According to ML-r2SCAN+rVV10, the NiSi₂(111)–ML GaSe interface has a Wad (unrelaxed) of 0.32 J m⁻².
At the ML-r2SCAN+rVV10 level, tetragonal B1 Ga1 P2(102) surface [I-42d, #122] shows a surface energy σ of 1.43 J m⁻².
At the ML-r2SCAN+rVV10 with HSE06 band edges level, a tetragonal TeO₂(101)/hexagonal MgTe(11-20) heterostructure, coincidence cell 3 shows a valence band offset (TeO₂ relative to MgTe) of -1.86 eV.
According to ML-r2SCAN+rVV10, rhombohedral In6 Mo1 O12(0001) surface [R-3, #148] has a VBM depth below vacuum of 7.17 eV.
At the ML-r2SCAN meta-GGA level, Hf-B-Si-Ti-O glass (cation ratio Hf:B:Si:Ti = 43:25:16:16) (remark: a learned potential made the glass) shows a static dielectric constant of 12.1.
According to ML-r2SCAN meta-GGA, the GaN(10-10)/TiAl interface has an interfacial energy per unit area (γ_int) of -0.27 J m⁻².
According to ML-r2SCAN meta-GGA, orthorhombic Hf1 S12 Sr4 Ta1 [Cmcm, #63] has a modulus of elasticity in shear of 22.9 GPa.
According to an ML model of a dielectric-dependent hybrid + spin-orbit coupling, the junction between KNbO₃ and Sr₀.₅Pb₀.₅Sn₀.₇₅Ge₀.₂₅O₃, pseudomorphic on Ba₀.₅Pb₀.₅Zr₀.₅Ti₀.₅O₃(001) (remark: this method failed a lab check) has a conduction band offset (Sr₀.₅Pb₀.₅Sn₀.₇₅Ge₀.₂₅O₃ relative to KNbO₃) of 0.27 eV.
According to ML-r2SCAN+rVV10, TiN(001) in contact with B-terminated ScB₂(0001) (remark: this method failed a lab check) has an ideal work of separation of 3.28 J m⁻².
At the ML-r2SCAN meta-GGA level, Mg12In15Os15Pd10 [Cm] shows a modulus of elasticity in shear of 56 GPa.
At the ML-r2SCAN+rVV10 with HSE06 band edges level, monoclinic TaSe₃(001)/cubic Bi₄Si₃O₁₂(100) (remark: this method failed a lab check) shows a φBn of 2.09 eV.
According to ML-r2SCAN meta-GGA, the O–Os antisite pair in orthorhombic O7 Os2 [Pbam, #55] (charge: 0) has a swap energy ΔE_swap for two nearby atoms of 5.39 eV.
According to ML-r2SCAN meta-GGA, monoclinic Sn1 Zn2(110) surface [C2/c, #15] has a surface energy σ of 0.53 J m⁻².
According to ML-r2SCAN meta-GGA, an amorphous SiO₂/HfO₂ stack with an oxide layer whose cations are 50% vanadium and 50% zirconium (remark: a learned potential made the glass; this method failed a lab check; the HfO2 is largely crystalline) has a Vth shift of -0.164 V.
At the ML-r2SCAN+rVV10 level, Fm-3m Pt(111) on Fm-3m KBr(100), fit 2 (remark: this method failed a lab check) shows an ideal work of separation of 0.55 J m⁻².
At the ML-r2SCAN meta-GGA level, monoclinic Ac1 As2 La1 S8 [Cm, #8] shows a CBM effective mass of 0.98 mₑ.